Properties predicted by machine learning for materials that may not exist:

Within ML-HSE06 hybrid DFT, KLaO2 (space group R-3m, #166) is found to have a predicted band gap Eg of 5.19 eV. ordered K0.75Na0.25CuO (space group P2_1/m, #11) was studied in ML-DD-r²SCANH with spin-orbit coupling, where its predicted band gap Eg equals 3.90 eV. Li5AgGe2S7 (space group C2/c, #15) was studied in ML-DD-r²SCANH with spin-orbit coupling, where its predicted band gap Eg equals 4.01 eV. Within ML-HSE06 hybrid DFT, Mn3Cr2BiCl18 (space group C2, #5) is found to have a predicted band gap Eg of 1.23 eV. SnNb4Se8 (space group P1, #1) was studied in ML-HSE06 hybrid DFT, where its predicted band gap Eg equals 0.00 eV. K2Sr3Li4Hf3Br24 (space group C2/c, #15) was studied in ML-HSE06 hybrid DFT, where its predicted band gap Eg equals 4.34 eV. Ga3N2O2F11 (space group P-1, #2) was studied in ML-HSE06 hybrid DFT, where its predicted band gap Eg equals 4.94 eV. Within ML-HSE06 hybrid DFT, Be7ZnGe2N8 (space group P2_1, #4) is found to have a predicted band gap Eg of 5.12 eV. Ga2NiO4 (space group C2/m, #12) was studied in ML-HSE06 hybrid DFT, where its predicted band gap Eg equals 3.50 eV. Within ML-HSE06 hybrid DFT, Er7AlCu8Ag8 (space group Cm) (remark: 4f levels left out) is found to have a predicted band gap Eg of 0.00 eV. Within ML-HSE06 hybrid DFT, Ca3Sn2O7 (space group P21/c) is found to have a predicted band gap Eg of 4.42 eV. Within ML-HSE06 hybrid DFT, IrAc2I2 (space group P-3m1, #164) is found to have a predicted band gap Eg of 0.00 eV. SrF3 (space group P2/c, #13) was studied in ML-HSE06+D3, where its predicted band gap Eg equals 3.96 eV. Within ML-HSE06 hybrid DFT, ordered CuW0.5Mo0.5O4 (space group C2/m, #12) is found to have a predicted band gap Eg of 2.88 eV. ZrTaAlCdAsS (space group P-3m1, #164) was studied in ML-HSE06 hybrid DFT, where its predicted band gap Eg equals 0.00 eV. Within ML-DD-r²SCANH with spin-orbit coupling, LaCdAsSe (space group P3m1, #156) is found to have a predicted band gap Eg of 1.83 eV.